Approximate values from a learned model for real and hypothetical materials:

With ML-r2SCAN+rVV10 with HSE06 band edges, we obtain for Ga on S's site in Al4Ga6S15 (space group Cm) (remark: further charges may be stable) an acceptor ionization energy (0/-) of 1.89 eV.
With ML-r2SCAN with HSE06 band edges, we obtain for a Ni dopant on a Sc site in Ba2Sc2(B2O5)(BO3)2 (space group C2/c) (remark: further charges may be stable) an acceptor ionization energy (0/-) of 1.68 eV.
With ML-r2SCAN with HSE06 band edges, we obtain for a P vacancy in GdSiPN4 (space group I-4) (remark: further charges may be stable) an acceptor ionization energy (0/-) of 2.39 eV.
With ML-r2SCAN with HSE06 band edges, we obtain for a Pa interstitial in PaBiO4 (space group Pna21) (remark: further charges may be stable) an acceptor ionization energy (0/-) of 3.24 eV.
Calculations on Sr on the Al site in ordered Sr3AlSb1.5P1.5 (space group Pnma) with ML-DFT-HSE06 (remark: further charges may be stable) yield an acceptor ionization energy (0/-) of 0.17 eV.
Calculations on Mg on the Nd site in PrNd2Mg4Nb3Cd2O18 (space group P-1) with ML-r2SCAN with HSE06 band edges (remark: further charges may be stable; 4f levels left out) yield an acceptor ionization energy (0/-) of 0.96 eV.
With ML-DD-RSH-CAM, we obtain for a Zr dopant on a Ca site in orthorhombic CaSnO3 (remark: further charges may be stable) an acceptor ionization energy (0/-) of 5.62 eV.
With ML-DFT-HSE06, we obtain for V on Ge's site in Ag2BeGeSe4 (space group I-4) (remark: further charges may be stable) an acceptor ionization energy (0/-) of 0.62 eV.
With ML-r2SCAN+rVV10 with HSE06 band edges, we obtain for F on S's site in Cs2Ni3S4 (space group P63/mmc) (remark: further charges may be stable) an acceptor ionization energy (0/-) of 1.87 eV.
With ML-r2SCAN with HSE06 band edges, we obtain for Cs on Sc's site in CsScTe2 (space group P63/mmc) (remark: further charges may be stable) an acceptor ionization energy (0/-) of 0.28 eV.
Calculations on Se on the Sn site in Li2SnSe3 (space group C2/m) with ML-DFT-HSE06 (remark: further charges may be stable) yield an acceptor ionization energy (0/-) of 1.35 eV.
Calculations on N on Se's site in CsAs2Se3 (space group Pnma) with ML-DD-RSH-CAM (remark: further charges may be stable) yield an acceptor ionization energy (0/-) of 0.86 eV.